Source of all values: a machine-learned model estimating the named method's output, not calculations or measurements. Some random noise has been added.

Modelling Sc(0001) in contact with TaN-ended Ta2N(11-21) (ε-Fe2N structure) across an interface containing P at an areal density of 2.9 nm^-2 (remark: this method has passed no lab check, and failed one on pairs that react) with surrogate r2SCAN+rVV10, one finds that the relaxed work of separation (cost per unit area of detaching the film, with the impurity on the more favourable face) is about 3.5 J/m2.
Q: What is the surrogate HSE06 pair binding energy (neutral charge states, negative if unbound) for the first-neighbour pair formed by Cr at an interstitial site and one Ga atom in place of a host Al atom in AlAs (F-43m)? A: about 0.7 eV.
At the surrogate HSE06 level, the association energy (energy released on pairing, with all species neutral) for one S atom in place of a host N atom and a single C atom replacing N in adjacent positions in the AlN lattice is about 4.7 eV.
Next is H substituting for O next to an interstitial F atom in wurtzite ZnO, where surrogate HSE06 puts the pair dissociation energy (energy needed to split the neutral pair into isolated neutral defects) at 2.0 eV.
In this work, the segregation energy per atom (most stable interface position minus a position inside the semiconductor) for an interstitial Li atom at an interface site in the Bi/Ge(111) stack (remark: an idealized interface) at the surrogate r2SCAN level is -0.4 eV.
Evaluating the binding energy (cost of moving the two defects far apart, all species neutral) for a single As vacancy directly beside a single C interstitial in zinc-blende BAs with surrogate HSE06 gives 5.51 eV.
Applied to the YSb (rock salt)/Ge(001) interface with Sb at a site normally held by Ge (remark: an idealized interface), surrogate r2SCAN gives the segregation energy (negative when the best interface site is more stable than a site inside the semiconductor) as -1.2 eV.
Method: surrogate HSE06; property: defect-pair binding energy; structure: the nearest-neighbour configuration of an interstitial Ni atom and a single Br atom replacing As in AlAs (remark: all defects neutral); value: about 0.5 eV.
We report the surrogate HSE06 binding energy (cost of moving the two defects far apart, all species neutral) for a complex of Sn substituting for In and the Li_Zn substitutional defect at nearest-neighbour separation in crystalline InGaZnO4, with Ga and Zn ordered in rows as about 3.4 eV.
The table lists the surrogate r2SCAN interface segregation energy (referenced to the dopant inside the semiconductor, negative if the best interface site attracts it) for the Al_i defect located at the Si(001)/amorphous Y2O3 boundary (remark: an idealized interface; a learned potential made the glass) as about -4.47 eV.
Surrogate r2SCAN+rVV10 puts the work of separation (relaxed separated slabs minus the joined interface, per unit area, with the impurity on its preferred side) for an interface holding P at a dose of 6.2e14 cm^-2 between Au(001) and rutile-type OsO2(110) (remark: this method has passed no lab check, and failed one on pairs that react) at 1.87 J/m².
